At the ML-r2SCAN meta-GGA level, Zn3O2Cl2 (No. 14) shows an electronic permittivity of 3.52.
According to ML-HSE06 hybrid DFT, Ti3SrSi3O13 (No. 88) has an electronic permittivity of 3.82.
At the ML-r2SCAN meta-GGA level, Bi2TeS2 (R-3m) shows an electronic permittivity by r2SCAN of 15.3.
At the ML-HSE06 hybrid DFT level, ZrBa2Te4 (No. 139) shows an electronic permittivity of 9.2.